ML estimates for possibly hypothetical materials (not simulated directly).

At the ML-DFT-r2SCAN level, an isolated Sc solute atom in fcc zinc shows a solution energy referenced to the solute's elemental chemical potential of -1.04 eV. At the ML-r²SCAN+rVV10 level, RbNaTcCl<sub>6</sub> [P-31c] shows an effective mass of electrons of 21.2 m_0. According to ML-r²SCAN+rVV10, the single-layer MoSSe (Se side down)/RhTe<sub>2</sub> interface has an energy per unit area to separate the interface into unrelaxed slabs of 0.32 J/m². At the ML model of a dielectric-dependent hybrid + spin-orbit coupling level, the β-Al<sub>0.25</sub>In<sub>0.25</sub>Ga<sub>1.5</sub>O<sub>3</sub>/β-Al<sub>0.75</sub>In<sub>0.5</sub>Ga<sub>0.75</sub>O<sub>3</sub> interface, coherently strained to (001)-oriented β-Al<sub>0.25</sub>In<sub>0.5</sub>Ga<sub>1.25</sub>O<sub>3</sub> (remark: this method failed a lab check) shows a valence-band offset (β-Al<sub>0.25</sub>In<sub>0.25</sub>Ga<sub>1.5</sub>O<sub>3</sub> minus β-Al<sub>0.75</sub>In<sub>0.5</sub>Ga<sub>0.75</sub>O<sub>3</sub>) of 0.02 eV. At the ML-r²SCAN+rVV10 with HSE06 band edges level, K(110) on LiGaO2(010) (β-NaFeO2 structure) shows a barrier height Φ<sub>Bn</sub> of 0.64 eV. At the ML model of a learned potential level, amorphous Ge37Si8Sb6Se39Te10 shows a ρ of 4.59 g/cc. At the ML-r²SCAN+rVV10 level, a-Ge<sub>25</sub>S<sub>75</sub> (remark: a learned potential made the glass) shows a per-atom formation energy of -0.19 eV/atom. According to ML-DFT-HSE06, the (201) surface of C<sub>9</sub>H<sub>8</sub>ClNO<sub>3</sub> [P-1] (from the bulk band edges) has an ionization potential (IP) of 6.24 eV. According to ML-DFT-r2SCAN, a neutral missing O atom in NaNbNi<sub>7</sub>Ag<sub>28</sub>O<sub>9</sub> [I4/mmm] (O-rich growth conditions) has a formation enthalpy of 2.63 eV. At the ML-DFT-r2SCAN level, SrLa<sub>3</sub>LuSi<sub>3</sub>O<sub>13</sub> [P2<sub>1</sub>] (temp. 300 K) shows a lattice contribution to thermal conductivity in the isotopically pure limit of 1.56 W m⁻¹ K⁻¹. At the ML-DFT-HSE06 level, SmGdW<sub>2</sub>Cl<sub>2</sub>O<sub>8</sub> [Pmm2] (remark: 4f levels left out) shows an estimated bandgap energy of 4.30 eV. According to ML-DFT-r2SCAN, the (10-10) surface of HfAlIrO<sub>6</sub> [P-31c] has a vacuum work function of 5.75 eV.